Approximate values from a learned model

## MnCo$_2$Si$_3$ (Pmmm, orthorhombic)
ML-r²SCAN results
incompressibility K: 216 GPa

## Zr$_3$PaAlNiO$_{11}$ (P-1, triclinic)
ML-r2SCAN+U shifted to the HSE06 gap results
ideal solar cell efficiency η (thickness L = 0.5 μm, direct absorption): 0.0 %

## Pd6GaSc (I-42m)
ML-r²SCAN results
average sound velocity: 2.41 km s⁻¹

## InCrO$_2$Cl$_2$ (Pmm2, orthorhombic)
ML-r2SCAN+U+rVV10 results
electron density-of-states effective mass: 2.47 m₀

## La$_{11}$Y$_2$Hf$_7$Mg$_4$ (P6$_3$/mmc, hexagonal)
ML-r²SCAN results
Debye temp.: 203 K

## RbLiMnCl$_3$F$_3$ (Fm-3m, cubic)
ML-HSE06 results
normal-incidence reflectance below the band gap: 0.0629

## Sr$_3$TaP$_3$O (Pnma, orthorhombic)
ML-r2SCAN+rVV10 results
∂E$_g$/∂p: -20 meV/GPa

## TlYSe$_2$ (R-3m, rhombohedral), T/K = 300
ML-r2SCAN+rVV10 results
off-diagonal contribution to lattice thermal conductivity in percent: 5.0